amorphous Si76Ti24 oxynitride with 37% N by ML-DFT (r2SCAN) (remark: a learned potential made the glass) -> formation energy -2.17 eV per atom
Ga₅₆Si₄₄ glass by ML-r2SCAN+D3 (remark: a learned potential made the glass) -> formation energy -0.49 eV per atom